Estimates for ideal, clean interfaces

## hexagonal NiSb(101̄1)/orthorhombic Ag₃Sn(001) junction
ML-predicted r²SCAN+rVV10 results
ideal work of separation: 1.91 J/m²

## rhombohedral PtCoO₂(011̄2)/orthorhombic TaB(001) junction
ML-predicted r²SCAN+rVV10 results
ideal work of separation: 3.55 J/m²

## trigonal MgI₂(011̄1)/cubic MgSc₂S₄(110) junction
ML-predicted r²SCAN+rVV10 results
ideal work of separation: 0.49 J/m²

## Fm-3m Cs2TeBr6(111) on C2/c BiO2(111)
ML-predicted r²SCAN+rVV10 results
ideal work of separation: 0.32 J/m²

## orthorhombic Ta₃N₅(001)/cubic K₂S(110) junction
ML-predicted r²SCAN+rVV10 results
ideal work of separation: 1.28 J/m²

## tetragonal Mn₂Au(103)/monoclinic LaVO₄(010) junction
ML-predicted r²SCAN+rVV10 results
remark: this method failed a lab check: work of separation
ideal work of separation: 1.24 J/m²

## Pm-3n Nb3Pt(111) on P6/mmm YGa2(0001)
ML-predicted r²SCAN+rVV10 results
ideal work of separation: 4.08 J/m²

## Os(0001)–Al₂O₃(011̄2) (corundum type) interface
ML-predicted r²SCAN+rVV10 results
remark: this method failed a lab check: a work of adhesion's change between two substrates
ideal work of separation: 1.5 J/m²

## Ba(110)–TiO₂(110) (rutile type) interface
ML-predicted r²SCAN+rVV10 results
remark: this method failed a lab check: a work of adhesion's change between two substrates
ideal work of separation: 2.01 J/m²

## hexagonal TaB₂(0001)/hexagonal Sc₅Ge₃(0001) junction
ML-predicted r²SCAN+rVV10 results
ideal work of separation: 3.83 J/m²

## Fm-3m BaS(100) on Fm-3m Li2Te(110)
ML-predicted r²SCAN+rVV10 results
ideal work of separation: 0.58 J/m²

## Pm-3m MgAu(110) on F-43m InSb(111)A
ML-predicted r²SCAN+rVV10 results
remark: this method failed a lab check: work of separation
ideal work of separation: 1.04 J/m²

## cubic TiW(111) [bcc (111)]/cubic Rh(100) junction
ML-predicted r²SCAN+rVV10 results
ideal work of separation: 5.89 J/m²

## tetragonal HfSiO₄(101)/TiO₂(101) (I4₁/amd) junction
ML-predicted r²SCAN+rVV10 results
ideal work of separation: 1.34 J/m²

## hexagonal Co(101̄1)/rhombohedral PtTe(0001) junction
ML-predicted r²SCAN+rVV10 results
ideal work of separation: 1.87 J/m²

## Pm-3n Mo3Ge(100) on P42/mcm AgTaF6(001)
ML-predicted r²SCAN+rVV10 results
remark: this method failed a lab check: work of separation
ideal work of separation: 1.55 J/m²

## P63/mmc InGaO3(0001) on Pnma AlO2H(100)
ML-predicted r²SCAN+rVV10 results
ideal work of separation: 0.66 J/m²

## orthorhombic Si₂N₂O(100)/tetragonal KAgO(110) junction
ML-predicted r²SCAN+rVV10 results
ideal work of separation: 0.95 J/m²

## cubic NbC(100)/cubic MgAg(100) junction
ML-predicted r²SCAN+rVV10 results
ideal work of separation: 2.61 J/m²

## CoAl(110)–matlockite-structured BiOCl(001) interface
ML-predicted r²SCAN+rVV10 results
remark: this method failed a lab check: a work of adhesion's change between two substrates
ideal work of separation: 0.44 J/m²

## cubic ScPt(110)/cubic Cu₃Au(110) junction
ML-predicted r²SCAN+rVV10 results
ideal work of separation: 2.88 J/m²

## cubic ZnSe(110)/monoclinic XeF₄(102̄) junction
ML-predicted r²SCAN+rVV10 results
ideal work of separation: 0.65 J/m²

## trigonal HfTe₂(0001)/hexagonal Ti(101̄1) junction
ML-predicted r²SCAN+rVV10 results
ideal work of separation: 1.7 J/m²

## P213 RuSi(100) on Fm-3m Cs2TeBr6(100)
ML-predicted r²SCAN+rVV10 results
ideal work of separation: 0.36 J/m²

## Ag(111)–ilmenite-structured MgTiO₃(101̄4) interface
ML-predicted r²SCAN+rVV10 results
remark: this method failed a lab check: a work of adhesion's change between two substrates
ideal work of separation: 0.7 J/m²

## Pm-3m HoTl(111) on I4/mcm Hf2Ge(112)
ML-predicted r²SCAN+rVV10 results
ideal work of separation: 3.02 J/m²

## hexagonal Co(101̄1)/TiSi₂(021) (Cmcm) junction
ML-predicted r²SCAN+rVV10 results
ideal work of separation: 3.63 J/m²

## Pnma NdRhO3(001) on Pnma GdScO3(001)
ML-predicted r²SCAN+rVV10 results
ideal work of separation: 3.36 J/m²

## monoclinic TaSb₂(201̄)/orthorhombic Ru₂Si(010) junction
ML-predicted r²SCAN+rVV10 results
ideal work of separation: 2.39 J/m²

## hexagonal Ti₂GaN(0001)/trigonal La₂O₃(0001) junction
ML-predicted r²SCAN+rVV10 results
remark: this method failed a lab check: work of separation
ideal work of separation: 2.24 J/m²

## tetragonal AlInAs₂(100) [zincblende (110)]/orthorhombic LaInO₃(001) junction
ML-predicted r²SCAN+rVV10 results
ideal work of separation: 1.98 J/m²

## tetragonal NbGa₃(101)/cubic CoSi₂(111) junction
ML-predicted r²SCAN+rVV10 results
ideal work of separation: 2.82 J/m²